Estimates, from a fitted model

For each compound: ML-estimated bandgap [electron-volts]; ML-estimated bulk modulus [GPa]; ML-estimated Debye temperature Θ_D [kelvin]; ML-estimated enthalpy of formation ΔH_f [eV atom⁻¹]; ML-estimated coefficient of thermal conductivity [W/(m K)]
Cs3Bi0.93Sb1.07Br9 is 2.4, 14.0, 126, -1.31, 0.248
CuI0.005SNCBr0.005 is 3.9, 39.5, 261, 0.16, 2.59
Na3In0.05Al0.95Se3 is 3.1, 24.4, 212, -1.28, 1.04
MnAs2Se is 1.0, 40.4, 220, -0.38, 3.63
HgGaCrSe4 [Fd-3m, no. 227] is 1.1, 51, 190, -0.61, 0.82
Ge3Ir2 is 0.59, 166, 259, -0.35, 9.4
CsTb2AuS4 is 2.1, 55, 215, -1.81, 1.11
CsAs(SnSe3)2 is 1.7, 18.6, 152, -0.53, 0.53
Sn0.09Pb0.91Se is 0.12, 52, 172, -0.49, 1.32
Cl1.88Pt0.12Si is 2.9, 11.5, 178, -1.09, 1.75
Li2Al2GeSe6 [Cc] is 2.8, 31.5, 248, -0.98, 1.90
Rb3Cr2P3S12 is 1.6, 19.7, 216, -0.87, 1.10
Sb4(TeS)3 is 0.74, 32.9, 180, -0.21, 0.80
ZnGaAgSe3 is 1.9, 57, 223, -0.63, 0.92
Cs2Cd0.54CuBiBr5.46 is 1.9, 20.2, 131, -1.23, 0.252
Gd4AlAsS9 is 2.4, 65, 282, -1.80, 0.89